ML estimates for materials that may not exist.

With an ML model of a dielectric-dependent hybrid + spin-orbit coupling, we obtain for the AgTaO$_3$/BaSnO$_3$ heterojunction on a (001) PbZr$_{0.75}$Sn$_{0.25}$O$_3$ substrate (remark: this method failed a lab check) a hole barrier from the first layer into the second of 0.9 eV.

With ML-r2SCAN meta-GGA, we obtain for LaCuTe$_2$As$_2$S$_5$ in P1, No. 1 an electronic permittivity by r2SCAN of 10.

Calculations on Ga$_2$MnSnSi$_2$ (401) in P2$_1$/m, No. 11 with ML-r²SCAN+rVV10 yield a work function of 4.4 eV.

Calculations on amorphous S$_{38}$Si$_{25}$As$_{19}$Te$_{18}$ with ML-r²SCAN+D3 (remark: a learned potential made the glass) yield a formation energy of -0.3 eV/atom.

With ML-r²SCAN+D3, we obtain for amorphous S$_{56}$Ge$_{22}$As$_{22}$ (remark: a learned potential made the glass) a formation energy of -0.2 eV/atom.

With ML-r²SCAN+rVV10 with HSE06 band edges, we obtain for the interface between Pb(111) and MgCO$_3$(10$\bar{1}$4) (calcite structure) an electron barrier of 2.4 eV.

Calculations on BaYAgTe$_2$O in Cmcm, No. 63 (calculated at 300 K) with ML-r²SCAN+rVV10 yield an isotopically pure lattice thermal conductivity of 1.9 W/(m K).

With ML-r²SCAN+rVV10, we obtain for Cu and Tm on each other's sites in TmCuTe$_2$ in R$\bar{3}$m, No. 166 (charge: 0) an energy to exchange two nearby atoms of 2.0 eV.

With ML-r2SCAN meta-GGA, we obtain for BaSr$_3$In$_2$Sn$_6$ in Cmmm, No. 65 a plasma frequency of 3.7 eV.

With ML-r²SCAN on a learned potential's paths, we obtain for Ge migration by the interstitial mechanism in NiGe35Si4 in I-4 (path: the easiest) a migration barrier of 0.4 eV.

Calculations on F diffusing interstitially in BaF$_2$ in Fm$\bar{3}$m, No. 225 (ion charge: -1, path: the easiest) with ML-r²SCAN on a learned potential's paths yield a migration barrier of 0.6 eV.

With ML-r²SCAN+rVV10 with HSE06 band edges, we obtain for a film of cubic PbS(111) on orthorhombic SrGd$_2$O$_4$(100) (remark: 4f levels left out) a valence offset (film less substrate) of 2.2 eV.

With ML-r2SCAN meta-GGA, we obtain for SrMn$_2$P$_2$ (01$\bar{1}$2) in P$\bar{3}$m1, No. 164 a surface energy of 0.8 J/m2.

Calculations on Ca$_2$ScIr$_2$ (107) in I4/mmm, No. 139 with ML-r2SCAN meta-GGA yield a surface energy of 0.9 J/m2.

Calculations on a neutral N vacancy defect (Vac$_{\mathrm{N}}$) in NaGa$_3$Si$_2$N$_6$ in P31m, No. 157 (N-rich) with ML-r2SCAN meta-GGA yield a formation energy of 3.8 eV.

Calculations on amorphous Ta75Hf25 oxide with ML-r2SCAN meta-GGA (remark: a learned potential made the glass) yield a static dielectric constant of 18.